ML-DFT (r2SCAN) gives triclinic C₁₆H₁₁N₃ in P1̄ (remark: without LO-TO splitting) a highest optical phonon frequency at Γ of 3215 1/cm. ML-r2SCAN+U predicts that triclinic NiMoO₃(GeO₃)·H₂O in P1̄ (remark: without LO-TO splitting) has a highest optical phonon frequency at Γ of 3636 1/cm. ML-r2SCAN+rVV10 gives orthorhombic copper antimony diselenide in Pnma (remark: without LO-TO splitting) a highest optical phonon frequency at Γ of 229 1/cm. ML-DFT (r2SCAN) gives rhombohedral Bi1 Cd1 O3 in R3 (remark: without LO-TO splitting) a highest optical phonon frequency at Γ of 560 1/cm. ML-r2SCAN+rVV10 predicts that Sn3Ge2Te6 in R-3m (remark: without LO-TO splitting) has a highest optical phonon frequency at Γ of 172 1/cm. ML-r2SCAN+U gives rhombohedral dicobalt titanate in R3̄m (remark: without LO-TO splitting) a highest optical phonon frequency at Γ of 703 1/cm. ML-r2SCAN+rVV10 gives monoclinic Cl8 Na2 Pb3 in C2/m (remark: without LO-TO splitting) a highest optical phonon frequency at Γ of 219 1/cm. ML-DFT (r2SCAN) predicts that monoclinic Ca3 K3 Na3 O12 U2 in Pm (remark: without LO-TO splitting) has a highest optical phonon frequency at Γ of 693 1/cm. ML-DFT (r2SCAN) gives tetragonal Ac6 B4 Fe7 N7 in P4₂mc (remark: without LO-TO splitting) a highest optical phonon frequency at Γ of 1002 1/cm. ML-DFT (r2SCAN) gives monoclinic O3 Ra1 Sn1 in C2/c (remark: without LO-TO splitting) a highest optical phonon frequency at Γ of 731 1/cm. ML-r2SCANh predicts that rhombohedral Ca3 Cd1 Ge3 O12 Po1 in R3̄m (remark: without LO-TO splitting) has a highest optical phonon frequency at Γ of 803 1/cm. ML-r2SCAN+rVV10 gives Sr4Mg2Se3S3 in Cmc21 (remark: without LO-TO splitting) a highest optical phonon frequency at Γ of 357 1/cm. ML-PBEsol+U predicts that rhombohedral F3 Fe7 O9 in R3 (remark: without LO-TO splitting) has a highest optical phonon frequency at Γ of 716 1/cm. ML-DFT (r2SCAN) predicts that monoclinic Hf3 La1 O18 Si2 Sr5 Tl1 in C2 (remark: without LO-TO splitting) has a highest optical phonon frequency at Γ of 952 1/cm. ML-DFT (r2SCAN) predicts that LiVO2F2 in P21 (remark: without LO-TO splitting) has a highest optical phonon frequency at Γ of 1006 1/cm. ML-r2SCAN+U gives monoclinic Mg2 Mn3 O8 in C2/m (remark: without LO-TO splitting) a highest optical phonon frequency at Γ of 708 1/cm. ML-DFT (r2SCAN) predicts that tetragonal Cu2 Li2 O9 S2 in P4₂ (remark: without LO-TO splitting) has a highest optical phonon frequency at Γ of 1240 1/cm. ML-r2SCAN+U gives SbWO6 in P213 (remark: without LO-TO splitting) a highest optical phonon frequency at Γ of 1020 1/cm. ML-r2SCAN+rVV10 predicts that monoclinic Bi4 S7 Sr1 in Cm (remark: without LO-TO splitting) has a highest optical phonon frequency at Γ of 292 1/cm. ML-DFT (r2SCAN) predicts that orthorhombic Al1 Ca2 Ni1 O5 in Ima2 (remark: without LO-TO splitting) has a highest optical phonon frequency at Γ of 793 1/cm. ML-r2SCAN+U predicts that orthorhombic Ca1 Fe1 O8 S2 in I2₁2₁2₁ (remark: without LO-TO splitting) has a highest optical phonon frequency at Γ of 1215 1/cm. ML-DFT (r2SCAN) predicts that hexagonal C1 F1 O3 Rb1 Zn1 in P6̄c2 (remark: without LO-TO splitting) has a highest optical phonon frequency at Γ of 1475 1/cm. ML-r2SCAN+rVV10 predicts that Sc2Te2Se5S2 in Cm (remark: without LO-TO splitting) has a highest optical phonon frequency at Γ of 336 1/cm. ML-r2SCAN+rVV10 predicts that orthorhombic In1 La1 Te3 in Cmc2₁ (remark: without LO-TO splitting) has a highest optical phonon frequency at Γ of 180 1/cm. ML-DFT (r2SCAN) predicts that cubic Ca2 Pt1 in Fd3̄m (remark: without LO-TO splitting) has a highest optical phonon frequency at Γ of 214 1/cm. ML-DFT (r2SCAN) predicts that rhombohedral Ba2 F12 Pb1 Si1 in R3̄m (remark: without LO-TO splitting) has a highest optical phonon frequency at Γ of 715 1/cm. ML-r2SCAN+U+rVV10 predicts that triclinic Mn1 O5 Se1 in P1 (remark: without LO-TO splitting) has a highest optical phonon frequency at Γ of 897 1/cm. ML-DFT (r2SCAN) predicts that monoclinic Al2 Fr1 Gd4 H6 in P2₁/m (remark: without LO-TO splitting) has a highest optical phonon frequency at Γ of 1145 1/cm. ML-DFT (r2SCAN) predicts that hexagonal B20 Be5 Mg1 N24 in P6₃/mmc (remark: without LO-TO splitting) has a highest optical phonon frequency at Γ of 1444 1/cm. ML-DFT (r2SCAN) gives rhombohedral K1 S2 Y1 in R3̄m (remark: without LO-TO splitting) a highest optical phonon frequency at Γ of 284 1/cm. ML-DFT (r2SCAN) gives monoclinic Cr3 Fe1 Ge2 Th1 Zr5 in C2/m (remark: without LO-TO splitting) a highest optical phonon frequency at Γ of 279 1/cm. ML-DFT (r2SCAN) gives hexagonal Cd1 O1 S1 Sr1 in P6₃mc (remark: without LO-TO splitting) a highest optical phonon frequency at Γ of 527 1/cm.